Machine-learning estimates, not calculations

zinc-blende AlAs [F-43m], complex of copper substituting for aluminum and tellurium substituting for arsenic by ML-HSE06 -> binding energy of the complex formed via Cu_Al(-1) + Te_As(+1) → Cu_Al–Te_As(0) 0.74 eV
bixbyite In2O3, As on In's site next to interstitial Be by surrogate HSE06 -> association energy for As_In(+2) + Be_i(+2) → As_In–Be_i(+4) -0.9 eV
4H-SiC, Pd occupying one Si site adjacent to a single B atom replacing C by surrogate HSE06 -> binding energy (positive if they attract) (B_C(0) + Pd_Si(+1) → B_C–Pd_Si(+1)) 1.79 eV
wurtzite AlN, complex of a C_N substitution and In at an Al site by ML-HSE06 (remark: shallow levels aren't counted) -> +3/+1 level relative to the VBM 0.48 eV
zircon (ZrSiO4), first-neighbour pair formed by the Zn_Si substitutional defect and C at a site normally held by O by ML-HSE06 -> fixed-charge binding energy for C_O(-2) + Zn_Si(-2) → C_O–Zn_Si(-4) -1.72 eV
zinc-blende InP, Cu on In's site next to a vacancy of In by ML-HSE06 (remark: shallow levels aren't counted) -> (+1/0) level measured from the valence band maximum 0.18 eV
beta-Si3N4, Al_Si-Re_Si pair by ML-predicted HSE06 -> binding energy with pair and constituents neutral 2.92 eV
hexagonal La2O3, complex of As on the O site and a C_O substitution by surrogate HSE06 (remark: shallow levels aren't counted) -> transition level above valence band (+5/+3) 2.63 eV
α-Al2O3, nearest-neighbour configuration of a single Lu atom replacing Al and interstitial F by ML-HSE06 -> binding energy of the pair in charge state +1 0.69 eV
baddeleyite-type HfO2, W_Hf-Li_i complex by surrogate HSE06 (remark: shallow levels aren't counted) -> transition level below conduction band (+2/+1) 2.42 eV
rutile TiO2, Ni on interstitial sites with charge +3 by estimated r2SCAN -> diffusion barrier 1 eV
GaP [F-43m], N migration by the vacancy mechanism, zinc-blende, on P's site, paired with a vacancy of P, charge -3 by ML-estimated r2SCAN -> energy barrier for diffusion (excluding formation) 2.64 eV
α-quartz GeO2 [P3121], interstitial Co and Ti on the Ge sublattice on neighbouring sites by estimated HSE06 (remark: shallow levels aren't counted) -> distance of the +1/-1 level below the conduction band 0.52 eV
YOF [R-3m], Si_int [0], rhombohedral by estimated HSE06 -> migration energy 1.39 eV
Si, pair made of vanadium at an interstitial site and carbon at an interstitial site by estimated HSE06 (remark: shallow levels aren't counted) -> transition level below conduction band (0/-1) 0.08 eV
β-Ga2O3 [C2/m], substitutional Ba on the Ga sublattice next to Mo in place of one Ga atom by ML-estimated HSE06 (remark: shallow levels aren't counted) -> ε(+1/0) above the valence band maximum 2.42 eV
fluorite CeO2, Sc on Ce's site next to interstitial Li by ML-HSE06 -> binding energy (positive if they attract) (Sc_Ce(0) + Li_i(+1) → Sc_Ce–Li_i(+1)) 0.6 eV
SiGe, ordered as zinc blende (the real alloy is random), Be in place of one Ge atom next to P substituting for Si by ML-predicted HSE06 -> energy lowering upon pairing, Be_Ge(-2) + P_Si(+1) → Be_Ge–P_Si(-1) 0.92 eV
HfZrO4 [Pc], Mn on Hf's site next to P on Zr's site, an ordered alloy by ML-HSE06 -> binding energy (positive if they attract) (between neutral defects) 3.16 eV
2H-MoS2 [P63/mmc], Ge_Mo-Se_S complex by ML-HSE06 (remark: shallow levels aren't counted) -> 0/-1 level below the conduction band minimum 1.18 eV
α-quartz SiO2, Be on Si's site next to F on O's site by surrogate HSE06 -> binding energy evaluated at the conduction band's bottom -0.77 eV
BN [F-43m], substitutional Ca on the B site adjacent to Cd on the B sublattice by ML-predicted HSE06 -> binding energy (attraction positive) for Ca_B(-1) + Cd_B(-1) → Ca_B–Cd_B(-2) -0.7 eV
zinc-blende BAs, Ca on B's site next to Ti on B's site by ML-HSE06 (remark: shallow levels aren't counted) -> ε(+1/0) measured down from the conduction band edge 1.61 eV
CuAu-type InGaAs2, phosphorus in place of one gallium atom paired with a vacancy on the arsenic site, an ordered alloy by estimated HSE06 -> reaction energy gain for P_Ga(0) + v_As(+1) → P_Ga–v_As(+1) 0.75 eV
2H-WSe2 [P63/mmc], one H atom in an interstitial position paired with one K atom in an interstitial position at nearest-neighbour distance by ML-HSE06 -> pair binding energy (H_i(0) + K_i(+1) + e⁻ → H_i–K_i(0)) 0.21 eV
hexagonal GaN, single Ga vacancy in the first coordination shell of the Li-on-Ga substitution by ML-estimated HSE06 -> fixed-charge binding energy (q = +1) 1.85 eV
Y2O3 [Ia-3], Mn migration by the vacancy mechanism, bixbyite, on Y's site, paired with a vacancy of Y, charge -2 by estimated r2SCAN -> migration energy 2.51 eV
monoclinic ZrO2, Sr on Zr's site next to interstitial Cr by ML-predicted HSE06 -> complex binding energy with E_F at the conduction band's bottom 0 eV
ZnS, interstitial W with charge +1, zinc-blende by ML-predicted r2SCAN -> energy barrier for diffusion (excluding formation) 1.04 eV
InGaZnO4 [P2/m], Te atom occupying an O site next to a vacant Zn site, an ordered alloy by estimated HSE06 -> binding energy of the complex formed via Te_O(+3) + v_Zn(+1) → Te_O–v_Zn(+4) 4.98 eV
zinc-blende GaAs, S occupying one As site immediately neighbouring Fe on the Ga sublattice by ML-HSE06 (remark: shallow levels aren't counted) -> transition level above valence band (+1/0) 0.04 eV
wurtzite BeO [P63mc], Cl interstitial beside Mg substituting for Be by ML-HSE06 -> binding energy (positive if they attract) (Fermi level at the conduction band's bottom) 0.18 eV